Surrogate-model predictions

We ran ML-HSE06 on the nearest-neighbour pair of substitutional Lu on the Hf site and substitutional As on the O site in polar orthorhombic HfO2 and found that its charge-neutral pair binding energy is 2.3 eV.